Neural-network predictions for real and hypothetical materials (not first-principles results)

Calculations on the potassium strontium rhenium oxide KSr2ReO6 (space group P21/c) with ML-DFT-r2SCAN yield an energy of formation of -2.48 eV/atom.
Calculations on the barium nickel titanium sulfide BaNiTiS3 (space group Cmcm) with ML-DFT-r2SCAN yield an energy of formation of -1.61 eV/atom.
With ML-DFT-r2SCAN, we obtain for the Zr-Ru-Ga compound Zr5Ru4Ga (space group P4/mmm) an energy of formation of -0.66 eV/atom.
With ML-r2SCAN+rVV10, we obtain for SrCuAsH (space group Pmn21) an energy of formation of -0.64 eV/atom.
Calculations on the strontium iron nitride Sr2Fe3N (space group Cmmm) with ML-DFT-r2SCAN yield an energy of formation of -0.11 eV/atom.
With ML-r2SCAN+U, we obtain for MgMnSiO5 (space group P-1) an energy of formation of -2.61 eV/atom.
Calculations on the rubidium niobium oxide Rb8Nb6O19 (space group I4/m) with ML-DFT-r2SCAN yield an energy of formation of -2.60 eV/atom.
Calculations on Ba3Sb2P4 (space group Cc) with ML-DFT-r2SCAN yield an energy of formation of -0.92 eV/atom.
Calculations on La7Co4Sn6Sb2Au2 (space group P21/m) with ML-DFT-r2SCAN yield an energy of formation of -0.76 eV/atom.
With ML-DFT-PBEsol, we obtain for the Li-Ba-Ni compound LiBa4Ni (space group F-43m) an energy of formation of 0.05 eV/atom.
With ML-DFT-r2SCAN, we obtain for Zn20O19 (space group Pm) an energy of formation of -1.56 eV/atom.
Calculations on Lu3AsS6 (space group Cm) with ML-r2SCAN+rVV10 yield an energy of formation of -1.75 eV/atom.